Surrogate-model predictions

Ga(010) on top of IrO$_{2}$(110) by surrogate r2SCAN+rVV10 (remark: this method has passed no lab check, and failed one on pairs that react) → interfacial cleavage energy 2.61 J/m^2
Si$_{2}$N$_{2}$O(110) (Cmc2$_{1}$) grown on SrCaGe(001) (Pnma) by surrogate r2SCAN+rVV10 → work of separation (WoS) 1.66 J/m^2
PbZrO$_{3}$(001) (Pbam) grown on OsP$_{2}$(101) (Pnnm) by surrogate r2SCAN+rVV10 → work of separation (WoS) 1.47 J/m^2
Pnma CoB(001) on P-3m1 Nd2O2S(0001) by surrogate r2SCAN+rVV10 (remark: this method failed a lab check: work of separation) → work of separation (WoS) 1.48 J/m^2
Bi$_{2}$Se$_{3}$(0001) (R-3m) grown on HfO$_{2}$(100) (P4$_{2}$/nmc) by surrogate r2SCAN+rVV10 → work of separation (WoS) 0.49 J/m^2
Fm-3m K2S(111) on P-3m1 Mg3Sb2(0001) by surrogate r2SCAN+rVV10 → work of separation (WoS) 0.81 J/m^2
TaC(100) (Fm-3m) grown on Ca$_{2}$SnO$_{4}$(101) (Pbam) by surrogate r2SCAN+rVV10 (remark: this method failed a lab check: work of separation) → work of separation (WoS) 1.35 J/m^2
Zr$_{3}$O(0001) (R-3c) grown on Pt(100) (Fm-3m) by surrogate r2SCAN+rVV10 → work of separation (WoS) 6.57 J/m^2
Au(001) on B-ended MgB2(10−14) (aluminium diboride structure) by surrogate r2SCAN+rVV10 (remark: this method has passed no lab check, and failed one on pairs that react) → interfacial cleavage energy 2.45 J/m^2
LaMg(110) (Pm-3m) grown on Sr$_{2}$Sn(100) (Pnma) by surrogate r2SCAN+rVV10 (remark: this method failed a lab check: work of separation) → work of separation (WoS) 0.96 J/m^2
RbI(110) (Fm-3m) grown on YAlO$_{3}$(100) (Pnma) by surrogate r2SCAN+rVV10 → work of separation (WoS) 0.77 J/m^2
ThN(100) (Fm-3m) grown on CaZn$_{2}$As$_{2}$(10-11) (P-3m1) by surrogate r2SCAN+rVV10 (remark: this method failed a lab check: work of separation) → work of separation (WoS) 1.06 J/m^2
SrMg(100) (Pm-3m) grown on B$_{13}$C$_{2}$(01-15) (R-3m) by surrogate r2SCAN+rVV10 → work of separation (WoS) 3.38 J/m^2
I4/mmm ZrAl3(001) on Pm-3m YAg(100) by surrogate r2SCAN+rVV10 → work of separation (WoS) 2.7 J/m^2
K$_{2}$SO$_{4}$(100) (Pnma) grown on Ba$_{3}$P$_{2}$O$_{8}$(0001) (R-3m) by surrogate r2SCAN+rVV10 → work of separation (WoS) 0.69 J/m^2
Hf$_{5}$Si$_{3}$(10-10) (P6$_{3}$/mcm) grown on HfGeTe$_{4}$(010) (Cmc2$_{1}$) by surrogate r2SCAN+rVV10 (remark: this method failed a lab check: work of separation) → work of separation (WoS) 1.71 J/m^2